# A fitted model's guesses for known or invented materials (not first-principles results)

ML-DFT-r2SCAN predicts that CaTi(CO3)2 (P63/mmc) has a formation energy from the elements of -2.26 eV/atom. ML-r2SCAN+U and HSE06 gives ScTiVO4 (No. 95) an ε(0) of 14.4. ML-DFT-r2SCAN predicts that CdSe(10-10) with a Rh2Ge overlayer has an areal energy density of the interface of 1.00 J m-2. ML-r2SCAN+rVV10 gives Sn(TeO3)2 (No. 55) (temperature: 300) an isotopically pure average lattice thermal conductivity at 300 K (r2SCAN, BTE) of 3.20 W/m-K. ML-r2SCAN+rVV10 with HSE06 band edges predicts that a Cl vacancy (V_{Cl}) in TlGaCl6 (No. 2) (remark: further charges may be stable) has a trap level Et − Ev (+1/0) of 2.08 eV. ML-DFT-r2SCAN gives amorphous Fe62Al18Ge16N4 (remark: a learned potential made the glass) a formation energy E_f of -0.02 eV/atom. ML-r2SCAN with HSE06's shift predicts that amorphous Ti62Y29Zr9 oxide (remark: a learned potential made the glass; this method failed a lab check) has an estimated Tauc gap of 4.25 eV. ML-r2SCAN+rVV10 predicts that Sc7Hg2Te2 (No. 44) has a G of 40.7 GPa. ML-DFT-r2SCAN gives Mg3ZnGa2 (No. 72) a G of 25.5 GPa. ML-r2SCAN+rVV10 gives the HfSi(111)–CuAu(101) interface (remark: this method failed a lab check) a reversible work per unit area to separate the interface into two free surfaces of 2.75 J m-2. ML-r2SCAN+rVV10 gives Ge0.49Se0.37Ga0.14 glass (remark: a learned potential made the glass) a mass density ρm of 4.97 g/cm3. ML-DFT-r2SCAN gives GaAs(001) with a Pd3Sn overlayer an areal energy density of the interface of 0.64 J m-2. ML-DFT-r2SCAN gives the K5(O2)Br3(110) surface (No. 127) (from the bulk band edges) a valence band maximum below the vacuum level of 3.09 eV. ML-DFT-r2SCAN gives a neutral Zn vacancy (V_{Zn}) in Li4Zn5Ag6Ge5S20 (No. 4) (Zn-rich growth conditions) a defect formation enthalpy ΔHf of 3.31 eV. an ML model of a dielectric-dependent hybrid + spin-orbit coupling predicts that the interface of NaxAg1−xSbO3 (x = 0.5) with LaAlxY1−xO3 (x = 0.5), pseudomorphic on SrSnO3(001) (remark: this method failed a lab check) has a conduction band offset ΔEc (positive if lower in Na0.5Ag0.5SbO3) of 3.95 eV. ML-DFT-HSE06 gives Te0.55Ge0.32Sb0.13 glass (remark: a learned potential made the glass) an estimated electronic gap not counting tail states of 1.20 eV.